Estimated by a model fitted to DFT

Task: estimate the ML-estimated HSE06 result for a vacancy of Hf next to a vacancy of Hf in monoclinic HfO2 [P21/c].
Answer: pair binding energy (V_{Hf}′′ + V_{Hf}′′ ⇌ (V_{Hf}-V_{Hf})′′′′, isolated defects minus complex) 1.39 eV